# ML estimates for materials that may not exist (not first-principles results)

With ML-r2SCAN+rVV10, we obtain for I41/amd YSi2(001) on Pnma GdAlO3(100) (remark: this method failed a lab check) a work of separation of 1.1 J/m2.
With ML-r2SCAN+rVV10, we obtain for Fm-3m Co2FeAl(110) on F-43m BeTe(110) (remark: this method failed a lab check) a work of separation of 1.6 J/m2.
Calculations on P3121 AlPO4(0001) on Fd-3m Ge(110), fit 2 with ML-r2SCAN+rVV10 (remark: this method failed a lab check) yield a work of separation of 1.1 J/m2.
With ML-r2SCAN+rVV10, we obtain for chalcopyrite CuBS<sub>2</sub>(110) on trigonal BaMg<sub>2</sub>As<sub>2</sub>(0001) (remark: this method failed a lab check) a work of separation of 0.5 J/m2.
With ML-r2SCAN+rVV10, we obtain for hexagonal MoSe<sub>2</sub>(0001) on tetragonal SmSF(001) (remark: this method failed a lab check) a work of separation of 0.3 J/m2.
With ML-r2SCAN+rVV10, we obtain for Pbcn Mo2C(010) on P63/mmc Tc(10-10) (remark: this method failed a lab check) a work of separation of 5.2 J/m2.
Calculations on bcc Nb(110) on rhombohedral RbHoS<sub>2</sub>(10-11) with ML-r2SCAN+rVV10 (remark: this method failed a lab check) yield a work of separation of 1.0 J/m2.
Calculations on I4/mmm SrGa4(112) on R-3m CdCN2(01-12) with ML-r2SCAN+rVV10 (remark: this method failed a lab check) yield a work of separation of 0.8 J/m2.
Calculations on P21/c Mg3P2O8(011) on Pm-3m Ti3InN(100) with ML-r2SCAN+rVV10 (remark: this method failed a lab check) yield a work of separation of 1.1 J/m2.
With ML-r2SCAN+rVV10, we obtain for rhombohedral RbHoS<sub>2</sub>(10-14) on tetragonal AgAuF<sub>4</sub>(112) (remark: this method failed a lab check) a work of separation of 1.2 J/m2.
With ML-r2SCAN+rVV10, we obtain for tetragonal BaSrTi<sub>2</sub>O<sub>6</sub>(110) [perovskite (100)] on orthorhombic SrSnO<sub>3</sub>(010) (remark: this method failed a lab check) a work of separation of 3.1 J/m2.
Calculations on zircon-type HfSiO<sub>4</sub>(101) on rhombohedral B<sub>6</sub>P(10-11) with ML-r2SCAN+rVV10 (remark: this method failed a lab check) yield a work of separation of 1.4 J/m2.
With ML-r2SCAN+rVV10, we obtain for cubic ScS(100) on fcc Rh(100), coincidence cell 2 (remark: this method failed a lab check) a work of separation of 3.2 J/m2.
With ML-r2SCAN+rVV10, we obtain for cubic Xe(110) on orthorhombic LaYO<sub>3</sub>(100) (remark: this method failed a lab check) a work of separation of 0.2 J/m2.
With ML-r2SCAN+rVV10, we obtain for hexagonal Ti(0001) on cubic TaIr<sub>3</sub>(100) (remark: this method failed a lab check) a work of separation of 6.7 J/m2.
Calculations on C2/c CaAl4O7(100) on Fd-3m Ge(100) with ML-r2SCAN+rVV10 (remark: this method failed a lab check) yield a work of separation of 0.7 J/m2.
With ML-r2SCAN+rVV10, we obtain for hexagonal Ta<sub>2</sub>AlC(0001) on tetragonal CoPt(101) (remark: this method failed a lab check) a work of separation of 5.4 J/m2.
Calculations on I-42d CdSiAs2(110) on R-3m RbLaS2(10-14) with ML-r2SCAN+rVV10 (remark: this method failed a lab check) yield a work of separation of 0.5 J/m2.
With ML-r2SCAN+rVV10, we obtain for Pm-3m SrTiO3(110) on R-3c IrF3(11-20) (remark: this method failed a lab check) a work of separation of 2.8 J/m2.
With ML-r2SCAN+rVV10, we obtain for monoclinic Pt<sub>5</sub>Se<sub>4</sub>(001) on orthorhombic PtGe<sub>2</sub>(110) (remark: this method failed a lab check) a work of separation of 1.3 J/m2.
With ML-r2SCAN+rVV10, we obtain for bcc K(110) on tetragonal BaTiO<sub>3</sub>(100) (remark: this method failed a lab check) a work of separation of 1.2 J/m2.
With ML-r2SCAN+rVV10, we obtain for tetragonal Sr<sub>3</sub>Ti<sub>2</sub>O<sub>7</sub>(001) on cubic KBr(100) (remark: this method failed a lab check) a work of separation of 0.4 J/m2.
Calculations on P6/mmm ThNi2(10-10) on F-43m CdS(110) with ML-r2SCAN+rVV10 (remark: this method failed a lab check) yield a work of separation of 2.3 J/m2.
Calculations on rhombohedral RbSmO<sub>2</sub>(10-11) on hexagonal TiSe(10-10) with ML-r2SCAN+rVV10 (remark: this method failed a lab check) yield a work of separation of 0.5 J/m2.